# Learned estimates of DFT results (not simulated directly)

| crystal | space group | theory | result |
|---|---|---|---|
| cubic AlV₄SiO₈ | F4̄3m, no. 216 | ML-r²SCAN | estimated energy band gap 0.00 eV |
| cubic BaTe(100)/rhombohedral NaYS₂(0001) heterointerface, lattice match 3 | - | ML-r²SCAN+rVV10 with HSE06 band edges | valence band offset E_v(BaTe) − E_v(NaYS₂) 0.87 eV |